Properties predicted by machine learning for known or invented materials (not simulated directly)

With ML-r²SCAN+rVV10, we obtain for CsK3Ta2N6O6 [C2/c] a ΔEf of -1.6 eV atom⁻¹.

With ML-DFT-r2SCAN, we obtain for amorphous Si67Sc33 oxide (remark: a learned potential made the glass) a ΔE_form of -3.1 eV atom⁻¹.

With ML-r²SCAN+rVV10 with HSE06 band edges, we obtain for the RhTe2–InSe monolayer interface (remark: this method failed a lab check) a Schottky barrier Φn of 0.9 eV.

Calculations on a-Ba2Y2O5 on top of InGaAs2 with ML-r²SCAN with hybrid band edges (remark: a learned potential made the glass; this method failed a lab check) yield a CBO (Ba2Y2O5 − InGaAs2) of 2.2 eV.

With ML-DFT-HSE06, we obtain for OsSi23O48 [C2] a predicted energy band gap of 2.7 eV.

With ML-DFT-HSE06, we obtain for SrCu2GeSeO3 [P1] an electronic dielectric constant of 4.5.

Calculations on Ga2Hg2Ge4MoAs9 [I4/mmm] with ML-r²SCAN+rVV10 yield a compression modulus of 67 GPa.

With ML-r²SCAN+rVV10 with HSE06 band edges, we obtain for the tetragonal Hf3Si2(100)/cubic MgAl2O4(100) interface (remark: this method failed a lab check) a Schottky barrier Φn of 2.4 eV.

With an ML model of a learned potential, we obtain for a-TeO1.106N0.596 a ρ of 4.7 g/cm3.

With ML-r²SCAN+rVV10 with HSE06 band edges, we obtain for K(110) on KCl(001) (rock salt structure) a Schottky barrier Φn of 0.9 eV.

Calculations on amorphous 38.6B2O3·48.5SiO2·12.9Y2O3 with ML-r²SCAN with HSE06's shift (remark: a learned potential made the glass; this method failed a lab check) yield a predicted Tauc gap energy ET of 6.8 eV.

Calculations on amorphous Al60Ti22Ag18 oxide with ML-DFT-r2SCAN (remark: a learned potential made the glass) yield a zero-frequency dielectric constant of 13.

Calculations on manganese(II) tungstate [C2/m] with ML-r²SCAN+U+rVV10 yield a ΔEf of -2.2 eV atom⁻¹.

Calculations on the TaN(10-11) [P-6m2]/tetragonal BaTe2(100) interface with ML-r²SCAN+rVV10 with HSE06 band edges (remark: this method failed a lab check) yield a Schottky barrier Φn of 0.8 eV.

With ML-HSE06 + spin-orbit coupling, we obtain for the Ge/In0.1875Al0.8125As0.0625P0.9375 heterojunction, (001) orientation, at the in-plane lattice constant of Ge (remark: this method failed a lab check) a CBO (In0.1875Al0.8125As0.0625P0.9375 − Ge) of -0.2 eV.

With ML-DFT-r2SCAN, we obtain for Zn2Cr2Ir7W3 [P4/mmm] a compression modulus of 277 GPa.

Calculations on a (001) slab of sodium triselenide [C2/m] with ML-DFT-r2SCAN yield a surface energy σ of 0.2 J/m².

Calculations on the (001) surface of Ti5Be11 [P4mm] with ML-DFT-r2SCAN yield a ΔE_O* (r2SCAN) of -3.1 eV.

Calculations on In on Cd's site in Mg2CdBeS4 [I-42m] (in the growth that favours it most) with ML-r²SCAN with HSE06 band edges (remark: further charges may be stable) yield a formation energy for EF in the middle of the band gap of -0.1 eV.

Calculations on β-Ga2O3(100) covered by TaGe2 with ML-DFT-r2SCAN yield an interfacial energy γ of 1.6 J/m².

Calculations on Ag2PdCl4 [Pbca] with ML-r²SCAN+rVV10 yield a CBM effective mass of 3 m_0.

Calculations on the (10-10) surface of K4Y3SbSe8 [R3] (from the bulk band edges) with ML-r²SCAN+rVV10 yield a VBM depth below vacuum of 4.6 eV.

Calculations on a (011) slab of TcB3O8 [P212121] with ML-DFT-r2SCAN yield a VBM depth below vacuum of 8.4 eV.

With ML-r²SCAN+rVV10, we obtain for the thallium copper vanadium selenide Tl2CuVSe4 [C2221] a predicted energy band gap of 0.8 eV.

With ML-DFT-r2SCAN, we obtain for paired Cu-on-Se and Se-on-Cu antisites in yttrium copper selenide Y5Cu2Se [I4/mcm] (charge: 0) a formation energy of a close antisite pair of 1.0 eV.

With ML-r²SCAN+rVV10 with HSE06 band edges, we obtain for a film of cubic Na2O(110) on tetragonal MgH2(100), fit 3 a VBO (Na2O − MgH2) of 0.1 eV.

Calculations on the Ti3C2Cl2–HfS2 monolayer interface with ML-r²SCAN+rVV10 with HSE06 band edges (remark: this method failed a lab check) yield a Schottky barrier Φn of 0.2 eV.

Calculations on La21GaBi3B7Te48 [Pmm2] with ML-r²SCAN+rVV10 yield a modulus of rigidity of 21 GPa.

With ML-r²SCAN+rVV10 with HSE06 band edges, we obtain for the monoclinic tungsten trioxide-structured WO3(−101)–Ni(001) interface a Schottky barrier Φn of 0.0 eV.

With ML-r²SCAN+rVV10 with HSE06 band edges, we obtain for a film of trigonal CaO2H2(0001) on tetragonal ZnSb2O6(100) a VBO (CaO2H2 − ZnSb2O6) of 2.4 eV.

With ML-DFT-HSE06, we obtain for the calcium telluride CaTe3 [P-421m] an electronic dielectric constant of 12.

Calculations on SnSiBr8 [F-43m] with ML-r²SCAN+rVV10 yield a ΔEf of -0.8 eV atom⁻¹.